Rough figures, taken from calculations and perturbed at random

{"compound": "wurtzite ZnO", "system": "complex of a V_O vacancy and a vacant zinc site", "method": "approximate HSE06", "binding energy (positive if they attract) (between neutral defects) [eV]": 4.15}